Approximate values from a learned model for real and hypothetical materials (not calculations)

## Bi₂In₂Sr (P6₃/mmc)
ML-r2SCAN+rVV10 results
Debye temperature T_D: 175 K